Cs3RhF6 [C2/m]
functional: ML-r²SCAN+rVV10
m_h*: 47 m0

Fm-3m YN(100) on R-3m CaGa2As2(10-14)
functional: ML-r²SCAN+rVV10 with HSE06 band edges
valence band discontinuity ΔE_v (positive if higher in YN): -1.74 eV

film of ZrNi on Si(111), with interfacial N
functional: ML-r²SCAN with HSE06 band edges
remark: this method failed a lab check
electron Schottky barrier: 0.41 eV

monolayer MoSe2 supported on ZrTe2
functional: ML-r²SCAN+rVV10 with HSE06 band edges
remark: this method failed a lab check
electron Schottky barrier: 1.16 eV

SnLa4Te3 [Pm-3m, cubic], lanthanum vacancy diffusion, path: the easiest
functional: ML-r²SCAN+rVV10 on a learned potential's paths
E_mig: 2.15 eV

amorphous AlWHfOx (Al:W:Hf = 53:41:6)
functional: ML-DFT (r2SCAN)
remark: a learned potential made the glass
static relative permittivity ε_r: 8.6

ZnMg3Sc4 [P4/mmm, tetragonal]
functional: ML-DFT (r2SCAN)
plasma frequency: 3.24 eV

In2CuRh4Fe [P4/mmm, tetragonal], Cu/Fe site exchange, charge: 0
functional: ML-DFT (r2SCAN)
total energy change on exchanging the positions of two nearby atoms: -0.02 eV